{"compound": "non-crystalline Ga2O3–GeO2–La2O3 (44.4 mol% Ga2O3, 41.3 mol% GeO2, 14.3 mol% La2O3)", "method": "ML-r2SCAN with HSE06's shift", "remark": "a learned potential made the glass; this method failed a lab check", "estimated Tauc gap [eV]": 4.26}
{"compound": "non-crystalline HfO2–La2O3 (71 mol% HfO2, 29 mol% La2O3)", "method": "ML-r2SCAN with HSE06's shift", "remark": "a learned potential made the glass; this method failed a lab check", "estimated Tauc gap [eV]": 5.43}
{"compound": "non-crystalline Y2O3–GeO2 (50.4 mol% Y2O3, 49.6 mol% GeO2)", "method": "ML-r2SCAN with HSE06's shift", "remark": "a learned potential made the glass; this method failed a lab check", "estimated Tauc gap [eV]": 5.07}
{"compound": "non-crystalline TiO2–SiO2–Al2O3 (64.6 mol% TiO2, 29.6 mol% SiO2, 5.8 mol% Al2O3)", "method": "ML-r2SCAN with HSE06's shift", "remark": "a learned potential made the glass; this method failed a lab check", "estimated Tauc gap [eV]": 4.27}
{"compound": "amorphous Pb30K26Mo22Ta22 oxide", "method": "ML-r2SCAN with HSE06's shift", "remark": "a learned potential made the glass; this method failed a lab check", "estimated Tauc gap [eV]": 3.84}
{"compound": "non-crystalline Ge56As26Sb4S14 (at.%)", "method": "ML-r2SCAN with HSE06's shift", "remark": "a learned potential made the glass; this method failed a lab check", "estimated Tauc gap [eV]": 0.42}
{"compound": "amorphous Ti39Zr34Hf21Ta6 oxide", "method": "ML-r2SCAN with HSE06's shift", "remark": "a learned potential made the glass; this method failed a lab check", "estimated Tauc gap [eV]": 4.29}
{"compound": "non-crystalline ZrO2–BaO (92 mol% ZrO2, 8 mol% BaO)", "method": "ML-r2SCAN with HSE06's shift", "remark": "a learned potential made the glass; this method failed a lab check", "estimated Tauc gap [eV]": 5.12}